Within ML-r2SCAN+rVV10 with HSE06 band edges, the cubic rubidium bromide (110)/orthorhombic Bi2MoO6(120) heterointerface is found to have a valence offset (film less substrate) of 0.01 eV.

Within ML-r2SCAN+rVV10 with HSE06 band edges, the cubic lead selenide (100)/tetragonal copper gallium sulfide (110) heterointerface is found to have a valence offset (film less substrate) of 0.44 eV.

Within ML-r2SCAN+rVV10 with HSE06 band edges, the cubic TaRuSb(110)/hexagonal molybdenum diselenide (0001) heterointerface is found to have a valence offset (film less substrate) of 0.50 eV.

Pbcn AlTaO4(010) on Fm-3m PbTe(110) was studied in ML-r2SCAN+rVV10 with HSE06 band edges, where its valence offset (film less substrate) equals -2.91 eV.